A fitted model's guesses:

ML-r2SCAN+rVV10 shifted to the HSE06 gap gives GaTlSe2 in I4/mcm an optical anisotropy Δn (589 nm) of 0.220.
ML-r2SCAN shifted to the HSE06 gap gives HfCdSr2S5 in Cmc21 an optical anisotropy Δn (589 nm) of 0.150.
ML-r2SCAN shifted to the HSE06 gap predicts that GaPtIO6 in P312 has an optical anisotropy Δn (589 nm) of 0.161.
ML-r2SCAN shifted to the HSE06 gap gives Ru3Li10Na5O12 in Pmn21 an optical anisotropy Δn (589 nm) of 0.35.